C8H8ClPO4S (P-1) | ML-r2SCAN with spin–orbit coupling | VB spin splitting: 0.00 meV
Li9Ag3Sb3P (P1) | ML-r2SCAN with spin–orbit coupling | VB spin splitting: 6.60 meV
SnHfS3 (P-4m2) | ML-r2SCAN with spin–orbit coupling | VB spin splitting: 0.15 meV
K2Zn2(CO3)3 (R3) | ML-r2SCAN with spin–orbit coupling | VB spin splitting: 0.11 meV
Rb3La(AsO4)2 (P-3m1) | ML-r2SCAN with spin–orbit coupling | VB spin splitting: 0.00 meV
Be4Mg3P4S (R-3m) | ML-r2SCAN with spin–orbit coupling | VB spin splitting: 0.00 meV
Y2ZnAs2Se (Pnma) | ML-r2SCAN with spin–orbit coupling | VB spin splitting: 0.00 meV
elpasolite YKRb2F6 (Fm-3m) | ML-r2SCAN with spin–orbit coupling | VB spin splitting: 0.00 meV
OsSnCa2O6 (R-3) | ML-r2SCAN with spin–orbit coupling | VB spin splitting: 0.00 meV
TaY7Si8O28 (P1) | ML-r2SCAN with spin–orbit coupling | VB spin splitting: 0.62 meV
Lu3Na3BaS13 (P2_1) | ML-r2SCAN with spin–orbit coupling | VB spin splitting: 0.02 meV
PrSrKCl6 (P-31c) | ML-r2SCAN with spin–orbit coupling | VB spin splitting: 0.00 meV